Machine-learning estimates for known or invented materials

ML-DFT-HSE06 run on MgRbAsCl6 [#149] finished: predicted band gap = 4.62 eV
ML-DFT-HSE06 run on RuAsP [P212121] finished: predicted band gap = 1.14 eV
ML-HSEsol run on SrBeLi2GeSe4 [#160] finished: predicted band gap = 1.94 eV
ML-DFT-HSE06 run on PdFr3H5 [#127] finished: predicted band gap = 3.11 eV
ML-DFT-HSE06 run on TlLa8Na3Fr4O16 [#4] finished: predicted band gap = 3.41 eV
ML-DFT-HSE06 run on Hg3Ca2Ra6P12 [#58] finished: predicted band gap = 1.20 eV
ML-DFT-HSE06 run on GaMn13Si2O22 [#164] finished: predicted band gap = 1.69 eV
ML-DFT-HSE06 run on Au14Sn3Ni9Ho3Ba7 [#65] (remark: 4f levels left out) finished: predicted band gap = 0.00 eV
ML-DFT-HSE06 run on Li8CuN3 [C2/m] finished: predicted band gap = 1.47 eV
ML-DFT-HSE06 run on Ba5Ta2O10 [Ama2] finished: predicted band gap = 4.45 eV
ML-DFT-HSE06 run on CrAsS3 [P21/m] finished: predicted band gap = 0.93 eV
ML-DFT-HSE06 run on Mn2CoEu2LiH2 [#115] finished: predicted band gap = 0.00 eV